compound	symmetry	case	method	remark	result
PdTi3Cs6S11(10-17) surface	R-3m	from the bulk band edges	ML-HSE06	-	ionization potential 4.90 eV
Nb2Mn2O5	I4/mmm	-	ML-r²SCAN	-	predicted band gap 0.00 eV
PrHCl10B2	P21/m	vacancy-mediated H self-diffusion, ion charge: 1, path: the easiest	ML-HSE06 on a learned potential's paths	-	migration barrier 0.94 eV
HfW2 on F-terminated diamond(001)	-	-	ML-r²SCAN with HSE06 band edges	this method failed a lab check	electron barrier 0.73 eV
SnNd2Na2Br2O5	C2/m	-	ML-r²SCAN+rVV10	-	mean lattice thermal conductivity with one isotope of each element at 300 K by the Boltzmann equation in r2SCAN 2.89 W/(m K)
SnRuNb	C2	-	ML-PBEsol	-	predicted band gap 0.00 eV
non-crystalline Zr–Al–B (41 at.% Zr, 14 at.% Al and 45 at.% B)	-	-	ML-r²SCAN	a learned potential made the glass	formation energy -0.45 eV/atom
vanadium(III) nitride	P63/mmc	-	ML-PBEsol	-	resistivity at 300 K 20.2 μΩ cm
1L SnS2 contacted by Al(110)	-	-	ML-r²SCAN+rVV10	-	unrelaxed work of separation 7.56 J/m²
non-crystalline As–Sb–S (37 at.% As, 7 at.% Sb and 56 at.% S)	-	-	ML-r²SCAN+D3	a learned potential made the glass	predicted gap without tail states 1.98 eV
KAl2SnBi3	R3m	-	ML-r²SCAN	-	bulk modulus 28.0 GPa
Ba5P8	C2/m	-	ML-r²SCAN+rVV10	without LO-TO splitting	highest zone-center phonon 461 cm-1
InV2P3O12	R-3c	-	ML-r²SCAN+U	-	predicted band gap 1.06 eV
Mn2As2S7(110) surface	Fd-3m	-	ML-RPBE	-	adsorption energy of N by RPBE 1.32 eV
Si0.8Pr0.2O1.9 deposited on In2AsP	-	-	ML-r²SCAN with hybrid band edges	a learned potential made the glass; this method failed a lab check; 4f levels left out	electron barrier 4.23 eV
V8BaO16(010) surface	P-1	from the bulk band edges	ML-r²SCAN+U	-	ionization potential 4.80 eV
Cd9O2F14	P-3	-	ML-r²SCAN	-	electronic permittivity 2.94
Na3As	P63cm	(10-10) surface	ML-r²SCAN	-	surface energy 0.37 J/m2
gallium monophosphide	F-43m	Ge_P	ML-HSE06	further charges may be stable	transition level above valence band (0/-1) 0.37 eV
Sr3BiN(110) [Pm-3m] on a Rb2S(111) [Fm-3m] substrate	-	-	ML-r²SCAN+rVV10	this method failed a lab check	work of separation 0.55 J/m²
W2Hg3Y2S12	I41/acd	-	ML-r²SCAN	without LO-TO splitting	highest zone-center phonon 475 cm-1
a-Cr–Ta–B (65 at.% Cr, 8 at.% Ta and 27 at.% B)	-	-	ML-r²SCAN	a learned potential made the glass; the modulus is about 15% above a fully relaxed glass's	Young's modulus 204 GPa
Bi2O6S	C2/c	Sn_Bi	an ML model of the study of a defect (r²SCAN, against HSE06's band edges)	further charges may be stable	defect's formation energy in mid-gap, under the growth that favours it 1.34 eV
SrGeSi3O9	P-6c2	N_O	ML-r²SCAN with HSE06 band edges	further charges may be stable	transition level above valence band (0/-1) 2.51 eV
NaF(100) [Fm-3m] on a LuPd(110) [Pm-3m] substrate	-	-	ML-r²SCAN+rVV10	this method failed a lab check	work of separation 0.79 J/m²
cupric phosphate	P-1	T = 300 K	ML-r²SCAN	-	isotopically pure lattice thermal conductivity 5.8 W/(m K)
Cu3Ra5Ba5Cs3O18	P1	-	ML-HSE06	-	predicted band gap 1.84 eV
Hf0.6Dy0.4O1.8 deposited on GaN	-	-	ML-r²SCAN with hybrid band edges	a learned potential made the glass; this method failed a lab check; 4f levels left out	electron barrier 1.74 eV
Na2BeO2	Ibam	-	ML-r²SCAN	-	shear modulus 43.8 GPa
Ca3SiN3(11-20) surface	R-3	-	ML-r²SCAN	-	ionization potential 2.38 eV
non-crystalline YMgSiOx (Y:Mg:Si = 52:25:23)	-	-	an ML model of a learned potential	-	density 4.21 g/cm³
AuPtBi2Ca6	Pc	-	ML-r²SCAN+rVV10	-	shear modulus 20.7 GPa